Machine-learning estimates, not calculations

The (As(Ga)–O(Sb)) defect complex in zinc-blende GaSb was studied in ML-estimated HSE06 hybrid DFT, where its complex binding energy (> 0 is attractive) for As(Ga)⁰ + O(Sb)⁻ -> (As(Ga)-O(Sb))⁻ equals 0.97 eV. Within ML-estimated HSE06 hybrid DFT, La on W's site next to interstitial F in 2H-WSe2 (space group P63/mmc) is found to have a complex binding energy (> 0 is attractive) for La(W)⁰ + Fᵢ⁻ -> (La(W)-Fᵢ)⁻ of 0.68 eV. Within ML-predicted HSE06 hybrid DFT, the (C(Ga)–Se(N)) defect complex in wurtzite GaN (space group P6₃mc, no. 186) is found to have a complex binding energy (> 0 is attractive) for Fermi level at the conduction band minimum of 1.29 eV. Interstitial zinc diffusion in diamond-cubic C (net charge 0) was studied in ML-predicted r2SCAN meta-GGA, where its migration barrier equals 2.4 eV. Sc migration by the interstitial mechanism in Cu2O (space group Pn-3m) (cuprite, charge +1) was studied in ML-r2SCAN meta-GGA, where its migration barrier equals 0.58 eV. The (As(F)–N(F)) defect complex in alpha-CaF₂ was studied in surrogate HSE06 hybrid DFT, where its complex binding energy (> 0 is attractive) for As(F)⁺ + N(F)⁰ -> (As(F)-N(F))⁺ equals 4.13 eV. Within ML-estimated HSE06 hybrid DFT, the (As(In)–Clᵢ) defect complex in zinc-blende InP (space group F4̄3m, no. 216) is found to have a complex binding energy (> 0 is attractive) for As(In)⁰ + Clᵢ⁻ -> (As(In)-Clᵢ)⁻ of 0.76 eV. Within surrogate HSE06 hybrid DFT, the (Al(Sn)–Cd(Sn)) defect complex in tetragonal rutile SnO₂ (remark: shallow levels aren't counted) is found to have a transition level ε(0/−) measured from the VBM of 0.93 eV. Within surrogate r2SCAN meta-GGA, P migration by the interstitial mechanism in MgO (space group Fm-3m) (rock-salt, charge +1) is found to have a migration barrier of 1.59 eV. Within ML-HSE06 hybrid DFT, the (Mo(Ga)–W(Ga)) defect complex in 3C-GaP is found to have a complex binding energy (> 0 is attractive) for Mo(Ga)⁺ + W(Ga)²⁺ -> (Mo(Ga)-W(Ga))³⁺ of -0.58 eV. Within ML-predicted HSE06 hybrid DFT, the (Al(Zr)–V(Zr)) defect complex in HfZrO₄ (space group Pc, no. 7) (an ordered alloy) (remark: shallow levels aren't counted) is found to have a transition level ε(3−/5−) measured down from the CBM of 3.36 eV. The (Cᵢ–Cᵢ) defect complex in 2H-AlN was studied in ML-estimated HSE06 hybrid DFT, where its complex binding energy (> 0 is attractive) for Cᵢ²⁺ + Cᵢ²⁺ -> (Cᵢ-Cᵢ)⁴⁺ equals -0.29 eV. Within ML-estimated HSE06 hybrid DFT, the (S(Ge)–V(Ge)) defect complex in zinc-blende SiGe (an ordered alloy) is found to have a complex binding energy (> 0 is attractive) for S(Ge)⁰ + V(Ge)⁻ -> (S(Ge)-V(Ge))⁻ of 1.81 eV. Within estimated HSE06 hybrid DFT, the (Au(Si)–B(Si)) defect complex in 4H-SiC (space group P6₃mc, no. 186) is found to have a complex binding energy (> 0 is attractive) for Fermi level at the conduction band minimum of -0.87 eV. The (Sc(Al)–Clᵢ) defect complex in θ-Al₂O₃ (space group C2/m, no. 12) was studied in surrogate HSE06 hybrid DFT (remark: shallow levels aren't counted), where its transition level ε(2+/+) measured from the VBM equals 0.25 eV. The (Li(Ga)–Mg(In)) defect complex in InGaZnO₄ (space group P2/m, no. 10) (an ordered alloy) was studied in ML-predicted HSE06 hybrid DFT (remark: shallow levels aren't counted), where its transition level ε(−/2−) measured from the VBM equals 1.11 eV.